ML-r²SCAN gives Au8MgPd16Tm7 (R-3m, #166) a bulk modulus of 138 GPa.
ML-r²SCAN+rVV10 predicts that AgBiSnS3 (P21/m) has a bulk modulus of 33 GPa.
ML-r²SCAN+rVV10 predicts that Ca3Y5S8 (P-62c) has a bulk modulus of 81 GPa.
ML-r²SCAN+rVV10 predicts that Se6Tm2V (Cm, #8) has a bulk modulus of 36 GPa.
ML-r²SCAN predicts that Hf2Al8V5Rh5 (P4/mmm) has a bulk modulus of 159 GPa.
ML-r²SCAN gives InNb12Pt3 (Pmmm, #47) a bulk modulus of 203 GPa.
ML-r²SCAN predicts that CNb2P2Ru2 (C2/m, #12) has a bulk modulus of 233 GPa.
ML-r²SCAN gives IrMg2O6Y (R3, #146) a bulk modulus of 155 GPa.
ML-r²SCAN gives K3La2(BO3)3 (Amm2) a bulk modulus of 69 GPa.
ML-r²SCAN gives La3Mg4Zn4 (Immm, #71) a bulk modulus of 47 GPa.
ML-r²SCAN+rVV10 gives La4N2O3 (P63, #173) a bulk modulus of 90 GPa.
ML-r²SCAN predicts that Au3Pt (Immm, #71) has a bulk modulus of 177 GPa.
ML-r²SCAN gives O5PTa (Pnma, #62) a bulk modulus of 153 GPa.
ML-r²SCAN predicts that BaMn3FeF11 (R3c) has a bulk modulus of 59 GPa.
ML-r²SCAN gives Ag3Ca2FeZn4 (P-4m2, #115) a bulk modulus of 64 GPa.
ML-r²SCAN+rVV10 gives HNa3O4Te (P21/m, #11) a bulk modulus of 34 GPa.
ML-r²SCAN predicts that Co2Ga3Mn (P4/mmm, #123) has a bulk modulus of 132 GPa.
ML-r²SCAN predicts that Sc3In3Pd6Rh4 (Imm2) has a bulk modulus of 153 GPa.
ML-r²SCAN gives Pt7Ge (I-42m) a bulk modulus of 241 GPa.
ML-r²SCAN predicts that Ga2MgSn (P4/mmm, #123) has a bulk modulus of 54 GPa.
ML-r²SCAN+rVV10 predicts that AgScSeSrTe2 (Cmcm, #63) has a bulk modulus of 48 GPa.
ML-r²SCAN gives AlGeTi (Fdd2, #43) a bulk modulus of 119 GPa.
ML-r²SCAN predicts that Li7Pt4Sr3 (C2/m, #12) has a bulk modulus of 44 GPa.
ML-r²SCAN+rVV10 predicts that LiMg2AlO4 (Cmmm) has a bulk modulus of 168 GPa.